Estimates, from a fitted model

For each compound: ML-estimated Poisson's ratio ν; ML-estimated coefficient of thermal conductivity [W/m·K]; ML-estimated melting temperature [K]; ML-estimated formation enthalpy [eV/at.]; ML-estimated polycrystalline Young's modulus [gigapascals]
LuBi0.1Ge1.9: 0.26 12.4 1405 -0.62 118
YP2V2Pd12: 0.34 9.1 1545 -0.55 171
Al2Cu(SiO3)4: 0.27 5.7 1658 -2.98 140
SrCdSi2O6: 0.29 3.18 1705 -2.92 134
LaRh2NbO7: 0.33 2.91 1826 -2.26 177
LaY2TaO7: 0.26 1.18 2480 -3.74 205
La2GdNbO7: 0.27 0.93 2263 -3.61 170
Y3InN: 0.20 22.9 2073 -1.12 169
Cu2Ga0.2Ge0.8Se3: 0.28 1.66 1017 -0.33 59
Al0.8Ga0.2N: 0.24 27.3 2465 -1.47 304
Ta5Sr3: 0.29 13.0 1678 0.18 67
CsRuCdSe3: 0.29 0.73 1045 -0.70 28.0
CuV: 0.33 34.8 1435 0.05 158
NbTiCr: 0.36 22.1 1857 -0.04 140
Cr1.2Pt4.8P: 0.34 9.8 1645 -0.40 214
Ga0.92Mn0.08N: 0.27 30.6 2063 -0.69 249